Estimated by a model fitted to DFT

## Zr2InN(0001) [P63/mmc]/HfIr3(110) [Pm-3m] junction
surrogate r2SCAN+rVV10 results
work of separation (WoS): 5.51 J m⁻²

## Sc(0001) on HfN(001) (rock salt structure)
surrogate r2SCAN+rVV10 results
remark: this method has passed no lab check, and failed one on pairs that react
interfacial cleavage energy: 2.85 J m⁻²

## TmAu(100) [Pm-3m]/Os(0001) [P63/mmc] junction
surrogate r2SCAN+rVV10 results
work of separation (WoS): 4.04 J m⁻²

## P-3m1 Ta2C(01-11) on R-3m PtCoO2(0001)
surrogate r2SCAN+rVV10 results
work of separation (WoS): 6.03 J m⁻²

## P63/mmc Hf(0001) on R-3m RbSmS2(0001)
surrogate r2SCAN+rVV10 results
remark: this method failed a lab check: work of separation
work of separation (WoS): 0.33 J m⁻²

## ZrIr3(100) [Pm-3m]/BaMoO3(100) [Pm-3m] junction
surrogate r2SCAN+rVV10 results
work of separation (WoS): 3.58 J m⁻²

## BaCu2Se2(100) [Pnma]/BeS(110) [F-43m] junction
surrogate r2SCAN+rVV10 results
work of separation (WoS): 0.54 J m⁻²

## Fd-3m LaRu2(111) on Pa-3 PdSb2(111)
surrogate r2SCAN+rVV10 results
work of separation (WoS): 2.75 J m⁻²

## Fm-3m Pb(111) on R-3m Sr3P2O8(0001)
surrogate r2SCAN+rVV10 results
remark: this method failed a lab check: work of separation
work of separation (WoS): 0.34 J m⁻²

## TiW(100) [Fd-3m] [bcc (100)]/MoP(10-10) [P-6m2] junction
surrogate r2SCAN+rVV10 results
work of separation (WoS): 4.81 J m⁻²

## SrMg(100) [Pm-3m]/NdSb(100) [Fm-3m] junction
surrogate r2SCAN+rVV10 results
work of separation (WoS): 1.04 J m⁻²

## IrO2(101) [P42/mnm]/Hf(0001) [P63/mmc] junction
surrogate r2SCAN+rVV10 results
work of separation (WoS): 6.47 J m⁻²

## BaTiO3(210) [P4mm]/NbRuSb(110) [F-43m] junction
surrogate r2SCAN+rVV10 results
work of separation (WoS): 1.75 J m⁻²

## Sb(0001) on a B-terminated rhenium diboride-type ReB2(0001) substrate
surrogate r2SCAN+rVV10 results
remark: this method has passed no lab check, and failed one on pairs that react
interfacial cleavage energy: 0.47 J m⁻²

## TiB2(0001) [P6/mmm]/Ba3Nb2O8(01-12) [R-3m] junction
surrogate r2SCAN+rVV10 results
remark: this method failed a lab check: work of separation
work of separation (WoS): 1.75 J m⁻²

## Ta(100) [Im-3m]/GeS(001) [Pnma] junction
surrogate r2SCAN+rVV10 results
remark: this method failed a lab check: work of separation
work of separation (WoS): 2.97 J m⁻²

## Pn-3m Ag2O(110) on P42/mnm SnO2(110)
surrogate r2SCAN+rVV10 results
work of separation (WoS): 1.14 J m⁻²

## TiH2(101) [I4/mmm]/HfO2(101) [P42/nmc] junction
surrogate r2SCAN+rVV10 results
remark: this method failed a lab check: work of separation
work of separation (WoS): 1.06 J m⁻²

## Au(100) [Fm-3m]/PtGe(011) [Pnma] junction
surrogate r2SCAN+rVV10 results
work of separation (WoS): 2.14 J m⁻²

## LaSb(100) [Fm-3m]/PdCoO2(0001) [R-3m] junction
surrogate r2SCAN+rVV10 results
work of separation (WoS): 3.21 J m⁻²

## Y(0001) on a Ti-terminated orthorhombic perovskite-type CaTiO3(010) substrate
surrogate r2SCAN+rVV10 results
remark: this method failed a lab check: a work of adhesion's change between two substrates
interfacial cleavage energy: 2.69 J m⁻²

## YAg(100) [Pm-3m]/SnF4(001) [I4/mmm] junction
surrogate r2SCAN+rVV10 results
remark: this method failed a lab check: work of separation
work of separation (WoS): 5.16 J m⁻²

## La(001) on HfO2(210) (polar orthorhombic hafnia structure)
surrogate r2SCAN+rVV10 results
remark: this method failed a lab check: a work of adhesion's change between two substrates
interfacial cleavage energy: 1.74 J m⁻²

## Pnnm PtGe2(010) on Pm-3m PaIr3(111)
surrogate r2SCAN+rVV10 results
work of separation (WoS): 3.02 J m⁻²

## Sm2O2Se(01-11) [P-3m1]/AlInP2(100) [P-4m2] [zincblende (110)] junction
surrogate r2SCAN+rVV10 results
work of separation (WoS): 0.89 J m⁻²

## TaN(11-20) [P-6m2]/NbPd3(112) [I4/mmm] junction
surrogate r2SCAN+rVV10 results
work of separation (WoS): 4.47 J m⁻²

## F-43m BN(110) on R-3 BaSnF6(01-12)
surrogate r2SCAN+rVV10 results
work of separation (WoS): 1.31 J m⁻²

## Be(10-11) [P63/mmc]/ZrSi2(001) [Cmcm] junction
surrogate r2SCAN+rVV10 results
work of separation (WoS): 2.45 J m⁻²

## BaNb4O6(001) [P4/mmm]/TaO2(100) [P42/mnm] junction
surrogate r2SCAN+rVV10 results
work of separation (WoS): 1.24 J m⁻²

## Nb3S4(10-10) [P63/m]/HfC(100) [Fm-3m] junction
surrogate r2SCAN+rVV10 results
work of separation (WoS): 1.78 J m⁻²

## MoO2(001) [P42/mnm]/ErSb(100) [Fm-3m] junction
surrogate r2SCAN+rVV10 results
work of separation (WoS): 1.51 J m⁻²

## Pm-3m YZn(100) on P21/c ZnAs2(100)
surrogate r2SCAN+rVV10 results
remark: this method failed a lab check: work of separation
work of separation (WoS): 2.33 J m⁻²